Output of a DFT surrogate for known or invented materials (not first-principles results):

Calculations on AgZn2AlSe4 (#121) with ML-r2SCAN, quasi-harmonic to first order yield an average linear CTE at 300 K (r2SCAN) of 7.5 10⁻⁶/K.
Calculations on YTi2 (#63) with ML-DFT-r2SCAN yield an average linear thermal expansion coefficient at 300 K of 9.3 10⁻⁶/K.
With ML-r2SCAN, quasi-harmonic to first order, we obtain for LiZrIrPb (#216) an average linear CTE at 300 K (r2SCAN) of 10.7 10⁻⁶/K.
With ML-DFT-r2SCAN, we obtain for Mn2Rh21B6 (#225) an average linear thermal expansion coefficient at 300 K of 9.1 10⁻⁶/K.